Approximate values: calculated results with some random noise added.

When the Li<sub>Al</sub>–Li<sub>Al</sub> center in aluminum nitride (remark: the host may rearrange around Li_Al–Li_Al(0); Li_Al–Li_Al can rearrange into a lower defect) is treated with approximate HSE, the binding energy E<sub>b</sub> (neutral defects, energy cost of separating the pair) is about 1.36 eV.
System: the C<sub>As</sub>–Si<sub>Ga</sub> center in CuAu-I ordered In<sub>0.5</sub>Ga<sub>0.5</sub>As (P-4m2, ordered alloy phase) (remark: C_As–Si_Ga(0) can rearrange into a lower defect); functional: approximate HSE; binding energy E<sub>b</sub> (neutral defects, energy cost of separating the pair): about 1.55 eV.
Method: approximate HSE; property: binding energy E<sub>b</sub> (neutral defects, energy cost of separating the pair); structure: the Al<sub>Hf</sub>–H<sub>i</sub> center in monoclinic ordered Hf<sub>0.5</sub>Zr<sub>0.5</sub>O<sub>2</sub> (Pc, ordered alloy phase); value: about 4.98 eV.
Here the binding energy E<sub>b</sub> (neutral defects, energy cost of separating the pair) for C on Ga's site next to Ca on Ga's site in wurtzite GaN (P63mc) is given by approximate HSE as about 4.2 eV.
In the approximate HSE description of the Ge<sub>La</sub>–v<sub>La</sub> center in A-lanthanum oxide (remark: the host may rearrange around Ge_La–v_La(0); Ge_La–v_La can rearrange into a lower defect; the host may rearrange around v_La(0)), the binding energy E<sub>b</sub> (neutral defects, energy cost of separating the pair) is about 3.3 eV.
Note that the approximate HSE binding energy E<sub>b</sub> (neutral defects, energy cost of separating the pair) for the W<sub>In</sub>–O<sub>i</sub> center in monoclinic IGZO (P2/m, ordered alloy phase) (remark: the host may rearrange around W_In–O_i(0)) is about 2.5 eV.
We consider the O<sub>N</sub>–P<sub>N</sub> center in gallium nitride, for which the approximate HSE binding energy E<sub>b</sub> (neutral defects, energy cost of separating the pair) is about 0.0 eV.
The binding energy E<sub>b</sub> (neutral defects, energy cost of separating the pair) for the C<sub>Si</sub>–C<sub>Si</sub> center in 4H-silicon carbide (P6<sub>3</sub>mc), according to approximate HSE, is 0.5 eV.
